Approximate values: calculated results with some random noise added.

The short answer is that the approximate r2SCAN segregation energy E_seg from the GaN interior for O incorporated on the N sublattice at the AlN-on-GaN(0001) interface (2.85×10¹⁴ per cm²) is 0.11 eV.
We report the approximate r2SCAN segregation energy from bulk Si for interfacial Na_i in Si₀.₅Ge₀.₅/Si(001) (0.84×10¹⁴ per cm²) (remark: the alloy is an ordered stand-in) as -0.20 eV.
System: Sb substituting for Ge or Si at the Si/Si₀.₇₅Ge₀.₂₅(001) interface (1.66×10¹⁴ per cm²) (remark: the alloy is an ordered stand-in); functional: approximate r2SCAN; segregation energy from bulk Si: 0.0 eV.
The approximate r2SCAN functional places the segregation energy E_seg from the In₀.₅Ga₀.₅P interior for S incorporated on the P sublattice at the In₀.₅Al₀.₅P-on-In₀.₅Ga₀.₅P(001) interface (1.55×10¹⁴ per cm²) at about 0.04 eV.
Entry for Bi replacing Ge or Si at the interface between Si₀.₅Ge₀.₅ and the Si(111) substrate (0.65×10¹⁴ per cm²) (remark: the alloy is an ordered stand-in): approximate r2SCAN segregation energy from bulk Si = 0.00 eV.
We consider substitutional B on the Ga or In site at the In₀.₅Ga₀.₅As/InP(001) heterointerface (1.43×10¹⁴ per cm²), for which the approximate r2SCAN segregation energy E_seg from the In₀.₅Ga₀.₅As interior is -0.2 eV.
The approximate r2SCAN segregation energy from bulk Ge for interstitial Li at the Ge/Si(111) interface (1.95×10¹⁴ per cm²) is about -0.2 eV.
The segregation energy from bulk Si for Se replacing Ge or Si at the interface between Si₀.₇₅Ge₀.₂₅ and the Si(001) substrate (1.69×10¹⁴ per cm²) (remark: the alloy is an ordered stand-in), according to approximate r2SCAN, is 0.0 eV.
[approximate r2SCAN] The segregation energy E_seg from the Al₀.₅Ga₀.₅As interior for Si in place of Al or Ga at the interface of Al0.5Ga0.5As on GaAs(001) (0.78×10¹⁴ per cm²) is about 0.0 eV.
Approximate r2SCAN segregation energy E_seg from the InP interior for Ge in place of Ga or In at the interface of In0.5Ga0.5As on InP(001) (1.43×10¹⁴ per cm²): about -0.10 eV.
Based on approximate r2SCAN, the segregation energy E_seg from the InP interior for Mn in place of Al or In at the interface of In0.5Al0.5As on InP(001) (1.43×10¹⁴ per cm²) is estimated at about -0.07 eV.
If approximate r2SCAN is used for In in place of Ge or Si at the interface of Si0.5Ge0.5 on Ge(001) (0.78×10¹⁴ per cm²) (remark: the alloy is an ordered stand-in), the resulting segregation energy E_seg from the Si₀.₅Ge₀.₅ interior is -0.1 eV.
